Surrogate-model predictions

{"formula": "monoclinic ZrO2", "case": "Mn atom at an interstitial site beside Si on the O site", "xc": "ML-estimated HSE06", "binding energy when E_F lies at the conduction band's bottom [eV]": 0.31}
{"formula": "wurtzite AlN", "case": "first-neighbour pair formed by substitutional Mn on the Al site and Zr on the Al sublattice", "xc": "surrogate HSE06", "energy gain upon Mn_Al(+1) + Zr_Al(+1) → Mn_Al–Zr_Al(+2) [eV]": -0.34}